Machine-learning estimates, not calculations

Q: What does surrogate r²SCAN+rVV10 give for Pd (110) grown on MgB2 (10-10)?
A: The interface separation energy is 4.51 J/m2.